Machine-learning estimates, not calculations

monoclinic HfO2, Cu_{i}-Hf_{i} complex; ML-estimated hybrid DFT (HSE06) (remark: shallow levels aren't counted); transition level above valence band (-1/-2): 5.48 eV
monoclinic ZrO2 in P21/c, Ga on O's site next to La on Zr's site; ML-hybrid DFT (HSE06) (remark: shallow levels aren't counted); transition level above valence band (+2/0): 2.9 eV
corundum (Al2O3), Si_{Al}-Sn_{Al} complex; surrogate hybrid DFT (HSE06) (remark: shallow levels aren't counted); transition level above valence band (+2/0): 5.28 eV